These notes report only estimates from a machine-learned model of what the named methods would give, not calculations or measurements. Some random noise has been added.

Here the pair dissociation energy (energy needed to split the neutral pair into isolated neutral defects) for an extra Zr atom on the monolayer and an added B atom on top of the layer side by side in monolayer MoSe2 is given by estimated HSE06 as 2.3 eV.
At the estimated HSE06 level, the association energy (energy released on pairing, with all species neutral) for the Nb interstitial with the Na interstitial as its nearest neighbour in germanium is about 0.9 eV.
If you need the interfacial segregation energy for the Sn-on-Si substitution located at the Si(001)/ZrOs boundary (remark: an idealized interface), estimated r2SCAN gives -0.67 eV.
With exchange and correlation described by estimated r2SCAN+rVV10, the work of separation (relaxed, with the impurity staying on whichever surface gives the lower energy) for Cr(110) on Ta2O5(111) (B-type pentoxide structure) with H impurities at 1.0e15 cm⁻² trapped beneath the film (remark: this method failed a lab check: a work of adhesion's change between two substrates) is 0.93 J/m2.
Modelling Mn at a site normally held by Ge and the Cd-on-Ge substitution side by side in SiGe (F-43m) (remark: all defects neutral) with estimated HSE06, one finds that the defect-pair binding energy is 0.4 eV.
For the Mo(110)/LaOCl(001) (matlockite structure) interface after the addition of 3.6 atoms of S per square nanometre (remark: this method failed a lab check: a work of adhesion's change between two substrates), the film-substrate work of separation (including relaxation, with the impurity remaining on the surface where it is more stable) at the estimated r2SCAN+rVV10 level of theory is about 0.1 J/m2.
In the case of the N_i defect added to the Bi2V complex in Ge, the sequential binding energy (energy with which the preformed neutral cluster holds one further neutral interstitial) from estimated HSE06 is 1.9 eV.
Applied to N at a site normally held by Si at the junction of Zr2Si (relaxed from COD 2310931) and SiGe(110) (remark: an idealized interface), estimated r2SCAN gives the segregation energy as -3.1 eV.
In the case of the interface between Cu(001) and V2C(111) (ζ-Fe2N structure) containing 13.5 Zr atoms per square nanometre (remark: this method has passed no lab check, and failed one on pairs that react), the relaxed separation work from estimated r2SCAN+rVV10 is 3.79 J/m².
Note on Hf-ended orthorhombic perovskite-type SrHfO3(101) coated with NiAl(110), with 1.2e15 atoms/cm² of B at the boundary (remark: this method failed a lab check: a work of adhesion's change between two substrates): relaxed work of separation (impurity left on the energetically preferred surface) with estimated r2SCAN+rVV10 is about 2.0 J/m2.
For substitutional Cu on the Ge site paired with the H_Si substitutional defect at nearest-neighbour distance in SiGe, ordered as zinc blende (the real alloy is random), the estimated HSE06 complex binding energy (sum of the two neutral formation energies minus that of the neutral pair) is 1.4 eV.
If estimated HSE06 is used for an interstitial W atom as a nearest neighbour of the As_Si substitutional defect in SiGe, ordered as zinc blende (the real alloy is random), the resulting binding energy (cost of moving the two defects far apart, all species neutral) is 0.0 eV.
In estimated r2SCAN+rVV10, the relaxed work of separation (cost per unit area of detaching the film, with the impurity on the more favourable face) associated with the interface between CuAu(101) and FeB-type TiSi(210) containing 8.9 atoms/nm² of O (remark: this method has passed no lab check, and failed one on pairs that react) is 0.8 J/m2.
For monoclinic tungsten trioxide-type WO3(001) covered first with 2.8 atoms of O per square nanometre and then with Co(0001) (remark: this method failed a lab check: a work of adhesion's change between two substrates), estimated r2SCAN+rVV10 gives the relaxed work of separation (cost per unit area of detaching the film, with the impurity on the more favourable face) as 1.18 J/m2.
For the vacancy-centred BeV cluster in Ge (Fd-3m) with an extra W atom between lattice sites attached, we find the estimated HSE06 trap binding energy (last interstitial only, all species neutral, positive if trapped) to be 3.78 eV.
When an interstitial Co atom trapped by a vacancy whose nearest neighbours include three Ga in germanium is treated with estimated HSE06, the interstitial binding energy (relative to the existing neutral cluster and a distant neutral interstitial, positive if bound) is 2.9 eV.
The estimated HSE06 value of the binding energy for a single Se atom replacing As immediately neighbouring a single F interstitial in zinc-blende AlAs (remark: all defects neutral) is 2.2 eV.
At the estimated r2SCAN level, the segregation energy (best interface site versus semiconductor bulk, negative values favour pile-up) for one B atom in an interstitial position at the Si3Ge(001) face beneath a layer of amorphous Al2O3 (remark: an idealized interface; a learned potential made the glass) is -2.0 eV.
